A fitted model's guesses for known or invented materials:

Y₂CoRh [Amm2, no. 38] by ML-r2SCAN => imaginary part of the dielectric function at 633 nm 23.4
Ti₅PdPt₄ [P4/mmm, no. 123] by ML-r2SCAN => imaginary part of the dielectric function at 633 nm 24.6
Sc2Mn5Ga2 [P4/mmm] by ML-r2SCAN => imaginary part of the dielectric function at 633 nm 17.8
BaRu2Ge2 [I4/mmm] by ML-r2SCAN => imaginary part of the dielectric function at 633 nm 12.7
In5O7 [C2/m] by ML-r2SCAN => imaginary part of the dielectric function at 633 nm 1.0
SrIrGe [P4/nmm, no. 129] by ML-r²SCAN+rVV10 => imaginary part of the dielectric function at 633 nm 13.8
EuZn₁₁Ge [C2/m, no. 12] by ML-r2SCAN => imaginary part of the dielectric function at 633 nm 37.8
Mg₄SiCu [P4/mcc, no. 124] by ML-r2SCAN => imaginary part of the dielectric function at 633 nm 22.2
TbS₃Sn [Cmcm, no. 63] by ML-r2SCAN => imaginary part of the dielectric function at 633 nm 3.0
Ni₂PdSe₆ [C2/m, no. 12] by ML-r²SCAN+rVV10 => imaginary part of the dielectric function at 633 nm 22.5
YAu₃Ni [Pm3̄m, no. 221] by ML-r2SCAN => imaginary part of the dielectric function at 633 nm 19.1
TbSnGa [Cmcm] by ML-r2SCAN => imaginary part of the dielectric function at 633 nm 22.9
Ba2CuAu [R3m] by ML-r²SCAN+rVV10 => imaginary part of the dielectric function at 633 nm 8.6
Mg₂Cu₇Ni₇AgPd [I4/mmm, no. 139] by ML-r2SCAN => imaginary part of the dielectric function at 633 nm 18.0
IrPtNiGa [F4̄3m, no. 216] by ML-r2SCAN => imaginary part of the dielectric function at 633 nm 25.3
Pt₅Al₆Ge [Immm, no. 71] by ML-r2SCAN => imaginary part of the dielectric function at 633 nm 14.9